# Neural-network predictions for real and hypothetical materials

[ML-DFT (r2SCAN)] SrY2PdO5 (P4/mbm), at 300 K: wavenumber below which vibrational modes carry 50% of the heat current = 86 1/cm